# Predictions of a model fitted to DFT for known or invented materials (not simulated directly)

ML-r2SCAN run on tetragonal Si9Ge2BiIr12Pd9 [P4/mmm] finished: resistivity–mean free path product along the best axis = 18 ×10⁻¹⁶ Ω m²
ML-r²SCAN+rVV10 run on film of hexagonal Nb2AlC(0001) on InSe(0001) (P-6m2) finished: potential step due to the interface dipole = -0.3 eV
ML-r2SCAN run on Y3TaIrPdRh2 [Pmm2] finished: logarithmic derivative of the magnetic moment with respect to volume = 3.6
ML-r2SCAN run on tetragonal Al2Ru3Si2 [I4/mmm] finished: bulk resistivity times mean free path along the axis where the product is largest = 52 ×10⁻¹⁶ Ω m²
ML-r²SCAN+rVV10 run on Mg11Ge2Sb3N7 [P21] finished: phonon free energy Fph(50 K) = 59 meV atom⁻¹
ML-r2SCAN run on tetragonal Mn3NiLa4 [P4/mmm] finished: AU = 0.24
ML-r²SCAN+rVV10 with HSE06 band edges run on HgCd3Te4 [P-4m2], Pr on Cd's site (remark: further charges may be stable; 4f levels left out) finished: (0/-) defect level below the bottom of the conduction band = 0.0 eV
ML-r²SCAN with HSE06 band edges run on C14H18CdO12S2 [P-1], B on C's site, in the growth that favours it most (remark: further charges may be stable) finished: formation energy (charge 0, Fermi level at VBM) = 2.3 eV
ML-r2SCAN run on orthorhombic AcGeIn4 [Cmcm] finished: atomisation energy per atom = 3.2 eV atom⁻¹
ML-r²SCAN+rVV10 run on EuBiP [Cmcm] finished: plasmonic figure of merit −ε′/ε″ at 633 nm = 0.3
ML-r²SCAN+rVV10 run on monoclinic P14H10Cl2N4 [C2/c] finished: valence-band separation Ev1 − Ev2 = 0.00 eV
ML-r2SCAN run on cubic Pd2Ir2GaV2Al [F-43m] finished: density of states at the Fermi level = 0.70 per eV per atom
ML-r2SCAN run on O3Ni2Rh [P4/mmm] finished: average acoustic velocity = 3.7 km/s
ML-r²SCAN+rVV10 and r²SCAN run on CsBiSiS4 [P212121] finished: maximum k_t² = 0.2 %
ML-r2SCAN run on tetragonal FeRu2NiY [P4/mmm] finished: product of electrical resistivity ρ and carrier mean free path λ = 15 ×10⁻¹⁶ Ω m²
ML-r²SCAN+U run on MgMn(SO4)2 [I-4m2] finished: S-wave velocity VS = 3.6 km/s
ML-r²SCAN+rVV10 and r²SCAN run on orthorhombic AgEuS2 [Cmcm] finished: hole polaron binding energy = 36 meV
ML-r²SCAN+rVV10 run on scheelite-structured LiYF4(101)–Ir(111) interface finished: interface spacing = 2.2 angstrom
ML-r2SCAN run on orthorhombic Sr3Fe3Ge4B3Rh5 [Cmcm] finished: width of the hyperbolic frequency range = 0.00 eV
ML-r2SCAN run on orthorhombic Ga2Zn3Y [Immm] finished: plasmonic figure of merit −ε′/ε″ at 633 nm = 0.1
ML-r²SCAN+rVV10 run on orthorhombic BiGd4Te2 [Aea2] finished: minimum unscreened plasma energy over polarizations = 1.4 eV
ML-r2SCAN run on orthorhombic Cu2PtLa [Cmcm] finished: optical dielectric constant (real part, 633 nm) = -1
ML-r2SCAN run on hexagonal Nb4SiC2 [P6_3/mmc] finished: maximum plasma energy ħω_p = 3.8 eV
ML-r2SCAN run on monoclinic TaTh2YO8 [P2/m] finished: tensile modulus = 218 GPa